ML-r2SCAN with hybrid band edges predicts that a GexZr1−xO2 (x = 0.8) gate dielectric on gallium nitride (remark: a learned potential made the glass; this method failed a lab check) has a CBO (barrier for electrons) of 1.3 eV.